Properties predicted by machine learning

Calculations on the ordered Rb₁.₅Na₀.₅Te(0 1 0) surface (space group Ibam) with ML-r2SCAN+rVV10 yield a VBM depth below vacuum of 3.36 eV.
Calculations on the ThTl₃F₇(0 1 0) surface (space group Cmcm) with ML-r2SCAN yield a surface energy γ of 0.15 J m⁻².
Calculations on ordered Sn₀.₇₅Ge₀.₂₅Se (space group P2/c) with ML-r2SCAN+rVV10 yield a G of 27.3 GPa.
Calculations on the Al₃Ba/a-Al₂O₃ interface, with 4.5 O/nm² at the interface with ML-r2SCAN (remark: a learned potential made the glass; this method failed a lab check) yield a gate electrode EWF of 3.27 eV.
With ML-r2SCAN+rVV10, averaged at 300 K, we obtain for Zn₄Ca₂Sb₂Se₃O₉ (space group P1̄) a mean hole effective mass mh* of 2.45 m₀.
With ML-r2SCAN, we obtain for the (012) surface of HgCd7Zn8Se8S8 (space group P1) a surface energy γ of 0.40 J m⁻².
Calculations on the junction between GaAs and InAlP (In content 18.75%), coherently strained to (001)-oriented InP with ML-HSE06 + spin-orbit coupling (remark: this method failed a lab check) yield a conduction-band offset (second layer minus the first layer) of 0.18 eV.
Calculations on Nb6RhNi (space group P4/mmm) with ML-r2SCAN yield a formation enthalpy of -0.15 eV per atom.
Calculations on Sr3PtTe4 (space group P-1) with ML-r2SCAN yield an average lattice thermal conductivity κL at 300 K without isotope scattering (Boltzmann transport equation, r2SCAN) of 1.39 W/(m K).
Calculations on a-TiO₂–SiO₂–La₂O₃ (58.6 mol% TiO₂, 36.6 mol% SiO₂, 4.7 mol% La₂O₃) with ML-r2SCAN (remark: a learned potential made the glass) yield a formation energy per atom (ΔEf) of -3.02 eV per atom.
With ML-PBEsol, we obtain for the WTiZrN₄(0 0 1) surface (space group P2/m) a work function φ of 5.31 eV.
Calculations on C₁₇H₁₄Br₂N₂O₂ (space group P1̄) with ML-r2SCAN+rVV10 yield a me* of 6.9 m₀.
Calculations on Al on Na's site in Na2GaAlS4 (space group I-42m) with ML-r2SCAN with HSE06 band edges (remark: further charges may be stable) yield a (+1/0) CTL above the VBM of 2.57 eV.
With ML-r2SCAN, we obtain for a-P₂O₅-La₂O₃-Al₂O₃ (molar ratio 77:19:4) (remark: a learned potential made the glass) a total dielectric constant (electronic + ionic) of 7.07.
Calculations on a-SiO₂-Ta₂O₅ (molar ratio 99:1) with ML-r2SCAN (remark: a learned potential made the glass) yield a formation energy per atom (ΔEf) of -2.92 eV per atom.
Calculations on the (11-21) surface of Ba3Ga3NbSi2O14 (space group P321) with ML-RPBE yield a RPBE-calculated adsorption energy E_ads for OH of 0.65 eV.